Estimates from a network trained on simulations for real and hypothetical materials (not first-principles results).

crystal & space group & case & theory & remark & result \\
\hline
glassy Ga$_{20}$Se$_{80}$ (at.%) & - & - & ML-HSE06 hybrid DFT & a learned potential made the glass & predicted gap without tail states 1.84 eV \\
calcium niobium oxide (CaNb$_{4}$O$_{11}$) & P6$_{3}$22 & neutral oxygen vacancy defect (Vac$_{\mathrm{O}}$), O-rich & ML-r2SCAN meta-GGA & - & formation energy 4.60 eV \\
a-SiO$_{2}$/(La,B)O$_{x}$/a-HfO$_{2}$ (La:B = 75:25 in the interlayer) & - & - & ML-r2SCAN meta-GGA & a learned potential made the glass; this method failed a lab check; the HfO2 is largely crystalline & threshold shift -0.548 V \\
yttrium beryllium oxide (Y$_{2}$Be$_{2}$O$_{7}$) & P-1 & (010) face, from the bulk band edges & ML-r2SCAN+U & - & ionization potential 5.99 eV \\
ordered GaAs$_{0.8}$P$_{0.2}$ & P6$_{3}$/mmc & - & ML-r2SCAN+rVV10 & - & plasma frequency 1.99 eV \\
barium bismuth oxide (Ba$_{2}$Bi$_{2}$O$_{5}$) & P2$_{1}$/m & (100) face & ML-r2SCAN meta-GGA & - & ionization potential 5.12 eV \\
Dy2CoGaO6 & Cm & - & ML-r2SCAN+U & - & electron effective mass 2.77 m_e \\
calcium indium phosphide (Ca$_{3}$In$_{2}$P$_{4}$) & Pnnm & manganese incorporated on the calcium sublattice (Mn$_{\mathrm{Ca}}$) & ML-r2SCAN+rVV10 with HSE06 band edges & further charges may be stable & transition level above valence band (+1/0) 0.03 eV \\
Mo (110) in contact with In$_{2}$O$_{3}$ (11−20) (corundum structure) & - & - & ML-r2SCAN+rVV10 with HSE06 band edges & - & electron barrier -0.74 eV \\
YSc0.75In0.25O3/PbSnO3 on AgNb0.75Sb0.25O3(001) & - & - & an ML model of a dielectric-dependent hybrid + SOC & this method failed a lab check & hole barrier from the first layer into the second -0.58 eV \\
Ti9Co2Ru18B8 & R-3m & - & ML-r2SCAN meta-GGA & - & formation energy -0.62 eV/atom \\
ordered Pt$_{3}$Al$_{0.5}$Ga$_{0.5}$(211) & Fm-3m & - & ML-r2SCAN meta-GGA & - & surface energy 1.87 J/m2 \\
cadmium mercury sulfide (CdHg$_{2}$S$_{3}$) & Cmc2$_{1}$ & - & ML-DD-RSH-CAM with spin-orbit coupling & - & predicted band gap 1.28 eV \\
amorphous Si78Fe12Zn10 oxide & - & - & ML-r2SCAN+rVV10 & a learned potential made the glass & density 2.61 g/cm³ \\
Br3 Ni8(1-10) & P-1 & - & ML-r2SCAN meta-GGA & - & work function 4.44 eV \\
GaAs0.25Sb0.75/AlAs0.3125Sb0.6875 on InAs0.375Sb0.625(001) & - & - & ML-HSE06 + SOC & this method failed a lab check & hole barrier from the first layer into the second 0.46 eV \\
ordered As$_{2}$Te$_{0.5}$Se$_{2.5}$ & Cm & - & ML-HSE06 hybrid DFT & - & predicted band gap 0.97 eV \\
P3121 BaZnO2(01-12) on I-42d CuBS2(110) & - & - & ML-r2SCAN+rVV10 with HSE06 band edges & - & valence offset (film less substrate) -1.29 eV \\
intermetallic Cs$_{2}$CoSn$_{2}$ & Cmcm & - & ML-r2SCAN meta-GGA & - & mean lattice thermal conductivity with one isotope of each element at 300 K by the Boltzmann equation in r2SCAN 0.52 W/(m K) \\
BaCu2P2S6 & P-1 & - & ML-r2SCAN+rVV10 & - & hole mass 1.97 m_e \\
amorphous Si0.9Lu0.1O1.19N0.51 on 4H-SiC & - & - & ML-r2SCAN with hybrid band edges & a learned potential made the glass; this method failed a lab check & electron barrier 2.25 eV \\
CaB2TeO6 & Cm & (010) surface & ML-r2SCAN meta-GGA & - & ionization potential 6.70 eV \\
La32 N16 S3 Se21 & P-1 & - & ML-r2SCAN meta-GGA & without LO-TO splitting & highest zone-center phonon 566 cm-1 \\
PdGa/GaN (0001) Schottky contact & - & - & ML-r2SCAN with HSE06 band edges & this method failed a lab check & electron barrier 1.16 eV \\
Cu (100)/monolayer HfSe$_{2}$ & - & - & ML-r2SCAN+rVV10 & - & unrelaxed work of separation 0.94 J/m² \\
amorphous Ge8Sb8Si84 & - & - & ML-r2SCAN+rVV10 & a learned potential made the glass & formation energy 0.22 eV/atom \\
CoAl (110) in contact with KCl (001) (rock salt structure) & - & - & ML-r2SCAN+rVV10 with HSE06 band edges & - & electron barrier 3.09 eV \\
Tl (10-10)/monolayer ZrS$_{3}$ & - & - & ML-r2SCAN+rVV10 & - & unrelaxed work of separation 0.43 J/m² \\
cesium lithium aluminum oxide (CsLi$_{2}$AlO$_{3}$) & Ama2 & (111) face, from the bulk band edges & ML-HSE06 hybrid DFT & - & ionization potential 4.55 eV \\
CsPa3O6(SO3)2 & P-3m1 & - & ML-HSE06 hybrid DFT & - & predicted band gap 3.62 eV \\
S2 Se9 Sn8 Sr2 Te7 & P-1 & - & ML-optB86b-vdW & - & formation energy -0.49 eV/atom \\
amorphous Ge23Ga38Se22Te17 & - & - & ML-r2SCAN+rVV10 & a learned potential made the glass & formation energy -0.24 eV/atom \\